{"formula": "Zn2TeO", "sg": "I-42d", "case": "(102) surface, from the bulk band edges", "xc": "ML-HSE", "valence band maximum below the vacuum level [eV]": 5.73}
{"formula": "Br4GaNa(11-20) surface", "sg": "R3c, rhombohedral", "case": "from the bulk band edges", "xc": "ML-HSE", "valence band maximum below the vacuum level [eV]": 8.11}
{"formula": "B2Ce6Hg3S15(001) surface", "sg": "P-1, triclinic", "case": "from the bulk band edges", "xc": "ML-HSE", "valence band maximum below the vacuum level [eV]": 5.83}
{"formula": "La2Se7Ti2(100) surface", "sg": "Fd-3m, cubic", "case": "from the bulk band edges", "xc": "ML-r²SCAN", "valence band maximum below the vacuum level [eV]": 5.27}
{"formula": "C7H14N4O3", "sg": "P-1", "case": "(100) surface, from the bulk band edges", "xc": "ML-r2SCAN+rVV10", "valence band maximum below the vacuum level [eV]": 5.66}
{"formula": "C7H6N6O2(100) surface", "sg": "Pc, monoclinic", "case": "from the bulk band edges", "xc": "ML-HSE", "valence band maximum below the vacuum level [eV]": 6.60}
{"formula": "ordered LuBr2.5Cl0.5(100) surface", "sg": "P4_12_12, tetragonal", "case": "from the bulk band edges", "xc": "ML-HSE", "valence band maximum below the vacuum level [eV]": 8.30}
{"formula": "Ag2SiTe3", "sg": "Cc", "case": "(010) surface, from the bulk band edges", "xc": "ML-HSE", "valence band maximum below the vacuum level [eV]": 5.34}
{"formula": "BrCdS2Sb(20-1) surface", "sg": "C2/m, monoclinic", "case": "from the bulk band edges", "xc": "ML-HSE", "valence band maximum below the vacuum level [eV]": 6.50}
{"formula": "Cu2O7V2(001) surface", "sg": "C2/m, monoclinic", "case": "from the bulk band edges", "xc": "ML-HSE", "valence band maximum below the vacuum level [eV]": 8.38}
{"formula": "MoO6Y2(001) surface", "sg": "P2_12_12_1, orthorhombic", "case": "from the bulk band edges", "xc": "ML-r²SCAN", "valence band maximum below the vacuum level [eV]": 7.65}
{"formula": "GdMnO6Te(011) surface", "sg": "C2/c, monoclinic", "case": "from the bulk band edges", "xc": "ML-r2SCAN+U", "valence band maximum below the vacuum level [eV]": 6.13}